YTaO4(−111)–Ag(111) interface by ML-r2SCAN+rVV10 (remark: this method failed a lab check) => reversible work per unit area to separate the interface into two free surfaces 0.60 J/m2
Al-ended Ti3AlC2(0001)–Ir(111) interface by ML-r2SCAN+rVV10 (remark: this method failed a lab check) => reversible work per unit area to separate the interface into two free surfaces 4.81 J/m2
YF3(010)–Al3Sc(111) interface by ML-r2SCAN+rVV10 (remark: this method failed a lab check) => reversible work per unit area to separate the interface into two free surfaces 0.41 J/m2
BaO-ended BaTiO3(001)–Mo(110) interface by ML-r2SCAN+rVV10 (remark: this method failed a lab check) => reversible work per unit area to separate the interface into two free surfaces 0.81 J/m2
SrF2(111)–Sn(100) interface by ML-r2SCAN+rVV10 (remark: this method failed a lab check) => reversible work per unit area to separate the interface into two free surfaces 0.30 J/m2
LiYF4(112)–Ru(0001) interface by ML-r2SCAN+rVV10 (remark: this method failed a lab check) => reversible work per unit area to separate the interface into two free surfaces 0.62 J/m2
W2C(101)–Pt(111) interface by ML-r2SCAN+rVV10 (remark: this method failed a lab check) => reversible work per unit area to separate the interface into two free surfaces 4.42 J/m2
V-ended VB2(0001)–Sr(111) interface by ML-r2SCAN+rVV10 (remark: this method failed a lab check) => reversible work per unit area to separate the interface into two free surfaces 2.11 J/m2
TiSi-ended Ti5Si3(0001)–Sb(0001) interface by ML-r2SCAN+rVV10 (remark: this method failed a lab check) => reversible work per unit area to separate the interface into two free surfaces 1.43 J/m2
YAlO3(100)–Sb(0001) interface by ML-r2SCAN+rVV10 (remark: this method failed a lab check) => reversible work per unit area to separate the interface into two free surfaces 0.43 J/m2
CuZn(110) on NaTaO3(120) (orthorhombic perovskite structure) by ML-r2SCAN+rVV10 (remark: this method failed a lab check) => reversible work per unit area to separate the interface into two free surfaces 0.60 J/m2
Mo(110) on B-ended NbB2(0001) (aluminium diboride structure) by ML-r2SCAN+rVV10 (remark: this method failed a lab check) => reversible work per unit area to separate the interface into two free surfaces 5.53 J/m2